These calculated values have been blurred a little, so none is exact.

Question: For silicon interstitial migration in hexagonal La₂O₃ (q = +4) (remark: The lowest form's or the saddle's largest moves, in the smaller cell and then in HSE06, add up to over 0.8 Å, so HSE06's value is less sure), what is the upper bound on the 3D migration barrier in approximate r²SCAN? Answer: about 2.9 eV.
For reference, the approximate r²SCAN upper bound on the 3D migration barrier for vacancy-assisted diffusion of substitutional fluorine on oxygen sites in α-quartz GeO₂ (q = +3) (remark: The guest and the vacancy have formal charges of one sign, so they may repel, and be kept together only by the definition; In r2SCAN a form with the empty site further from the guest, or the host further rearranged, lies up to 0.2 eV below the lowest compact form) is about 2.77 eV.
For Ni migration by the interstitial mechanism in Al2O3 (C2/m, θ-phase, charge +2, unpaired electrons: 2), the approximate r²SCAN upper bound on the 3D migration barrier is 1.4 eV.
We report the approximate r²SCAN upper bound on the migration barrier in the (0 1 0) plane for nickel interstitial migration in polar orthorhombic HfO₂ (q = 0) as 1.23 eV.
This section concerns tungsten interstitial migration in monoclinic ZrO₂ (q = +2), whose upper bound on the 3D migration barrier in approximate r²SCAN is 2.91 eV.
The short answer is that the approximate r²SCAN upper bound on the migration barrier in the (0 1 0) plane for antimony interstitial migration in ordered ferroelectric Hf₀.₅Zr₀.₅O₂ (q = -1) (remark: In r2SCAN a form with the displaced host atom further from the guest, or the host further rearranged, lies up to 0.4 eV below the lowest compact form) is about 1.49 eV.
Within approximate r²SCAN, the upper bound on the 3D migration barrier for aluminum interstitial migration in orthorhombic YF₃ (q = +1) comes to 1.35 eV.
The entry for Ca migration by the interstitial mechanism in LaAlO3 (R-3c, rhombohedral, charge +2) records the approximate r²SCAN upper bound on the 3D migration barrier as 1.6 eV.
What does approximate r²SCAN give for the upper bound on the 3D migration barrier of nitrogen interstitial migration in 4H-SiC (q = -1)? about 3.2 eV.
